Estimates, from a fitted model

# ML-estimated Debye temperature [kelvin]; ML-estimated heat conductivity [W/(m K)]; ML-estimated fusion temperature [K]; ML-estimated enthalpy of formation from the elements [eV/atom]; ML-estimated shear modulus [GPa]
Ce3Ti3Mn12Ge25C2: 394 2.91 1332 -0.35 72
KCdAs: 217 2.52 1138 -0.50 19
HfMoPb: 236 10.2 1784 -0.19 59
Y0.94Nd0.06: 230 10.6 1597 -0.07 24
SrEu2Ag9Sb5: 161 4.58 1143 -0.43 17
Mo0.99W0.01: 454 157 2865 -0.03 130
LaPdB3: 480 25.6 2015 -0.62 90
ScCo1.8Ni0.2: 392 13.3 1482 -0.38 57
Zr2Ni2InBi: 330 5.2 1612 -0.62 61
YPdMn2: 261 10.5 1447 -0.41 36
LuBiS2O: 216 1.82 1506 -1.8 34
Ca2V3As2O2 (I4/mmm, #139): 346 3.56 1883 -1.7 57
YbGa3: 260 29.9 1070 -0.47 40
ErNi2C2: 394 22.1 1847 -0.37 73
Mg3Al2Si2.82Ge0.18O12: 783 3.97 1906 -3.2 90
PrW8: 300 30.1 2878 0.09 100
Ni6Mo6N (Fd-3m, #227): 476 8.8 1724 -0.14 120
Ca2ZnAs3: 302 1.48 1492 -0.9 35
Dy2Ag3Br9: 131 0.380 767 -1.4 8
KAs2: 185 1.18 908 -0.41 9
Cr0.7Fe0.3: 552 7.1 1702 0.05 100
Ce2.4Dy0.6Au1.89Sn7: 198 9.5 1251 -0.64 29
Mg1.98Cu0.02Ge0.9Sn0.1: 456 3.97 1285 -0.34 44
ErAlFe4: 378 12.7 1585 -0.22 63
NbTaRhVZr: 280 14.8 1768 -0.33 62
LuCu3B2: 396 28.6 1543 -0.31 76
Mn0.93Cu0.07Ca3: 233 3.81 921 0.02 11
Yb5SnGa4: 219 8.2 1262 -0.64 30
NbAg7Te6: 143 0.342 1050 -0.21 12
LuMnCu: 258 10.7 1268 -0.18 43
SrPOs3: 257 10.3 2057 -0.24 79
AlCu3: 334 151 1300 -0.18 45